Machine-learning estimates for possibly hypothetical materials (not simulated directly)

compound  space group  case  theory  remark  result
Co$_{6}$MnTa  P4/mmm  -  ML-r2SCAN  -  shear sound velocity 3.07 km s⁻¹
Sr5Zn4Ni6O25  Cm  -  ML-HSE06  -  predicted direct band gap 2.00 eV
SnIn$_{4}$RhSc  P4/mmm  -  ML-r2SCAN  -  Im ε$_{inter}$ at ħω = 3 eV 15.1
Pt$_{6}$Pd$_{5}$Mn  P2/m  -  ML-r2SCAN  -  Im ε$_{inter}$ at ħω = 1 eV 53.0
Ir$_{3}$SrSi$_{2}$  Imma  -  ML-r2SCAN  -  D(E$_{F}$) with spin-orbit interaction 0.323 per eV per atom
K4SnS3  P4/ncc  -  ML-r2SCAN+rVV10  -  electron m* (∥ c) 1.72 m0
Al$_{2}$Pd$_{4}$YLa  P-6m2  -  ML-r2SCAN  -  resistivity–mean free path product (ρλ) 13.3 ×10⁻¹⁶ Ω m²
FeAgGe$_{3}$  Pmmm  -  ML-r2SCAN  -  solar absorptance of an opaque sample 41.5 %
Pu$_{2}$SrO$_{5}$  P-4c2  for T = 300 K  ML-r2SCAN  -  v$_{median}$ of heat-carrying phonons 2.38 km s⁻¹
ordered Al$_{0.5}$Ga$_{0.5}$As$_{0.5}$P$_{0.5}$  P1  -  ML-r2SCAN + spin-orbit coupling  -  valence-band spin-splitting energy 0.01 meV
PdSrO$_{3}$  P6$_{3}$mc  -  ML-r2SCAN  -  electron m* (∥ c) 1.19 m0
aluminum hafnium silicon oxynitride glass (Hf/(Al+Hf+Si) = 0.27, Si/(Al+Hf+Si) = 0.18, N/(N+O) = 0.21)  -  -  ML-r2SCAN with HSE06's shift  a learned potential made the glass; this method failed a lab check  n at 633 nm 1.892
ordered SrZn$_{2}$Sb$_{1.5}$As$_{0.5}$  P-3m1  -  ML-r2SCAN  -  longitudinal sound velocity 3.78 km s⁻¹
CuFeO2  P63/mmc  -  ML-r2SCAN+U  -  largest phonon DOS gap 38 1/cm
MgSV(PO4)2F2  P-1  -  ML-r2SCAN+U  -  E(next same-spin CB) − E(lowest CB) 0.22 eV
KPrCdTe3  Cmcm  -  ML-r2SCAN+rVV10  -  density ρ 5.26 g cm⁻³
TlCrP$_{2}$O$_{8}$  P-3m1  -  ML-r2SCAN+U  -  electron effective mass in the ab plane 2.13 m0
PtBi3  Im-3  -  ML-r2SCAN+rVV10  -  energy of cohesion 3.55 eV/atom
P6$_{3}$/mmc BN(0001) on a P-3m1 CaMg$_{2}$Bi$_{2}$(10-11) substrate  -  -  ML-r2SCAN+rVV10  -  potential step due to the interface dipole -0.61 eV
CrSbO2F2  C2/c  -  ML-r2SCAN+U  -  predicted hydrostatic deformation potential of the lowest direct gap (dE/d ln V) -1.33 eV
CuIr$_{4}$La$_{2}$Sb$_{3}$  P-4m2  -  ML-r2SCAN  -  reflectivity (633 nm) 48.8 %
C$_{7}$H$_{20}$BrO$_{2}$PSi$_{2}$  P-1  -  ML-r2SCAN+rVV10 shifted to the HSE06 gap  -  birefringence Δn at long wavelengths 0.033
F-43m CdTe(110)/Pmc2$_{1}$ ScAlN$_{2}$(100) [wurtzite (11-20)] junction  -  -  ML-r2SCAN+rVV10 with HSE06 band edges  -  ΔE$_{c}$ (CdTe relative to ScAlN$_{2}$) -2.21 eV
HoRbS$_{2}$  R-3m  for T = 300 K  ML-r2SCAN+rVV10  -  100 × τ$_{4ph}$⁻¹/τ$_{total}$⁻¹ for heat-carrying modes 10.0